# Estimates from a network trained on simulations for materials that may not exist (not calculations)

Calculations on Cs3Tb2XeBr11 (No. 167) with ML-r²SCAN+rVV10 yield an electron band mass of 5 m₀.
Calculations on Ca2V3O8 (No. 173) with ML-r²SCAN+U (remark: without LO-TO splitting) yield a maximum zone-center phonon frequency (no LO-TO splitting) of 749 cm^-1.
Calculations on mercury on the strontium site (HgSr) in BaSrHgAs2 (No. 36) (optimal growth conditions for forming the defect) with ML-r²SCAN+rVV10 with HSE06 band edges (remark: further charges may be stable) yield a formation energy (EF = Eg/2) of 0.9 eV.
With ML-DFT-HSE06, we obtain for aluminum on the silicon site (AlSi) in BeCdSi2As4 (No. 82) (remark: further charges may be stable) a transition level ε(0/-) measured from the VBM of 0.0 eV.
With ML-DFT-r2SCAN, we obtain for Cr4Te5Mo8C3O10 (No. 139) a bulk modulus B of 65 GPa.
With ML-HSE06 + spin-orbit coupling, we obtain for the AlxGa1−xAs (x = 0.375)–AlxGa1−xAs (x = 0.9375) heterointerface (substrate: GaP0.5625Sb0.4375(001)) (remark: this method failed a lab check) a conduction band step from the first layer to the second layer of -0.1 eV.
With ML-DFT-HSE06, we obtain for aluminum on the sulfur site (AlS) in KAlS2 (No. 122) (remark: further charges may be stable) a transition level ε(+/0) measured from the VBM of 2.4 eV.
Calculations on Na2TiMoO6 (No. 163) with ML-DFT-r2SCAN yield a direction-averaged coefficient of linear thermal expansion (CLTE) at room temperature of 20 ×10⁻⁶ K⁻¹.
Calculations on Te11RuPt3Au5 (No. 146) with ML-DFT-r2SCAN (remark: without LO-TO splitting) yield a maximum zone-center phonon frequency (no LO-TO splitting) of 183 cm^-1.
Calculations on Cs8HfNp6U2SeS16 (No. 65) with ML-DFT-r2SCAN yield a ħω_p of 0.5 eV.
Calculations on Ba3CaGe2 (No. 72) with ML-DFT-r2SCAN yield an effective hole mass of 0.5 m₀.
With ML-DFT-r2SCAN, we obtain for Be7Si2O11 (No. 156) a predicted bandgap energy of 6.8 eV.
With ML-r²SCAN with HSE06 band edges, we obtain for Pa on S's site in Li4PaS4 (C2/m) (in the growth that favours it most) (remark: further charges may be stable) a formation energy (EF = Eg/2) of 3.7 eV.
Calculations on an YPt3(100)/CuInS2(110) stack with ML-r²SCAN+rVV10 with HSE06 band edges (remark: this method failed a lab check) yield a Schottky barrier height for electrons of 0.1 eV.
Calculations on Pna21 MgGeN2(100) on Pnma Ni2Si(101) with ML-r²SCAN+rVV10 (remark: this method failed a lab check) yield a W_sep of 2.7 J/m^2.
With ML-r²SCAN+rVV10, we obtain for Fm-3m PbS(100) on P63mc InN(10-10) (remark: this method failed a lab check) a W_sep of 1.2 J/m^2.